Estimates from a network trained on simulations for possibly hypothetical materials (not calculations)

ML-r²SCAN+rVV10 predicts that the (010) surface of BaO3 (Aea2) has a surface energy per unit area of 0.58 J m⁻².